La2Pt9Zn [P4/mmm] | ML-DFT-r2SCAN | atomization energy per atom: 5.77 eV/atom
Nb2V5AgB [Cm] | ML-DFT-r2SCAN | atomization energy per atom: 5.10 eV/atom
MgGa2SiO6 [R-3m] | ML-DFT-r2SCAN | atomization energy per atom: 5.32 eV/atom
Sr13Ga5Pt2 [Pnma] | ML-DFT-r2SCAN | atomization energy per atom: 2.86 eV/atom